Machine-learning estimates, not calculations

orthorhombic Pd3Te2(010) deposited on face-centered cubic Au(110) by ML-predicted r2SCAN+rVV10 -> work of interfacial separation 1.99 J/m^2
cubic CoGa(110) deposited on hexagonal Cd(10-11) by ML-predicted r2SCAN+rVV10 -> work of interfacial separation 2.06 J/m^2
I4/mmm Ca4As2O(001) on I-42d CuBS2(101) by ML-predicted r2SCAN+rVV10 -> work of interfacial separation 1.4 J/m^2
La(111)/LiCl(001) (rock salt structure) by ML-predicted r2SCAN+rVV10 (remark: this method failed a lab check: a work of adhesion's change between two substrates) -> work of separation (WoS) 0.41 J/m^2
hexagonal YB2(10-11) deposited on cubic Ir(110) by ML-predicted r2SCAN+rVV10 -> work of interfacial separation 4.47 J/m^2
tetragonal Nb5Te4(110) deposited on face-centered cubic Pb(111) by ML-predicted r2SCAN+rVV10 -> work of interfacial separation 0.57 J/m^2
cubic YPt3(111) deposited on cubic TbHg(110) by ML-predicted r2SCAN+rVV10 -> work of interfacial separation 3.03 J/m^2
Au(001)/GaPO4(01−12) (berlinite structure) by ML-predicted r2SCAN+rVV10 (remark: this method failed a lab check: a work of adhesion's change between two substrates) -> work of separation (WoS) 0.63 J/m^2
P63/mmc Ru2B3(10-11) on P6/mmm TiB2(0001) by ML-predicted r2SCAN+rVV10 -> work of interfacial separation 6.04 J/m^2
Fm-3m VH2(110) on R-3c Al2O3(01-12) by ML-predicted r2SCAN+rVV10 (remark: this method failed a lab check: work of separation) -> work of interfacial separation 1.36 J/m^2
rhombohedral RbErO2(10-14) deposited on monoclinic HfSe3(10-1) by ML-predicted r2SCAN+rVV10 -> work of interfacial separation 0.58 J/m^2
hexagonal LaGa2(10-11) deposited on CdI2-type PdTe2(0001) by ML-predicted r2SCAN+rVV10 -> work of interfacial separation 1.41 J/m^2